# Machine-learning estimates for known or invented materials (not first-principles results)

| formula | symmetry | theory | cohesive energy per atom [eV per atom] |
|---|---|---|---|
| Ag2AuGe2Si3P6 | I-42m | ML-r2SCAN+rVV10 | 3.97 |
| Y2SiSe | Cmcm | ML-r2SCAN+rVV10 | 5.59 |
| BaAuCu3 | Pmn21 | ML-r2SCAN+rVV10 | 3.82 |
| CdSi5Ag8S15 | R3 | ML-r2SCAN+rVV10 | 3.84 |
| AgMnN2 | Imma | ML-DFT-r2SCAN | 3.81 |
| Lu2MnRhC2 | P-4m2 | ML-DFT-r2SCAN | 5.96 |
| Ba2RhNiAg6 | Fm-3m | ML-DFT-r2SCAN | 3.14 |
| Ag2AuPO4 | I-4 | ML-r2SCAN+rVV10 | 4.20 |
| Ca8NiCu2 | Cm | ML-DFT-r2SCAN | 2.63 |
| Rb2BaZr3O8 | R3m | ML-DFT-r2SCAN | 6.32 |
| TiPbTe3 | P6_322 | ML-r2SCAN+rVV10 | 3.66 |
| In2SiTe | I-42d | ML-DFT-r2SCAN | 3.07 |
| CdReO4Cl | C2/m | ML-DFT-r2SCAN | 4.65 |
| Ca4Ag2ZnGa | R-3m | ML-DFT-r2SCAN | 2.62 |
| ZnAl2SnN4 | Pc | ML-DFT-r2SCAN | 4.72 |
| C2H18N8O8P2 | P-1 | ML-r2SCAN+rVV10 | 4.23 |
| ZrNi2B2 | Cmc2_1 | ML-DFT-r2SCAN | 6.04 |
| Ir2InSn2 | I4/mmm | ML-DFT-r2SCAN | 4.79 |
| Zr5Sn4Bi3 | P-3m1 | ML-DFT-r2SCAN | 4.49 |
| CaPd4Sb2 | P4_2/mnm | ML-DFT-r2SCAN | 4.05 |
| Ba3(AlO3)P | P6_3/mmc | ML-r2SCAN+rVV10 | 5.43 |
| Ba4LuNb3O13 | P1 | ML-DFT-r2SCAN | 6.52 |
| KScHgTe3 | Cmcm | ML-DFT-r2SCAN | 3.05 |
| YSbAs2 | R-3m | ML-DFT-r2SCAN | 3.91 |
| K4TcO4(OH) | Pnma | ML-DFT-r2SCAN | 4.11 |
| Ni2PtGe | I4/mmm | ML-DFT-r2SCAN | 4.97 |
| NiPd4Pt | C2/m | ML-DFT-r2SCAN | 4.48 |
| CoSnS2 | C222 | ML-r2SCAN+rVV10 | 4.07 |
| YSrAuAl | R3m | ML-r2SCAN+rVV10 | 4.00 |
| CsSiSn3 | I4mm | ML-DFT-r2SCAN | 3.11 |
| Ca3Sn2O7 | Cmc2_1 | ML-DFT-r2SCAN | 5.32 |
| MgSc2TiTe6 | P6_3/mmc | ML-r2SCAN+rVV10 | 4.12 |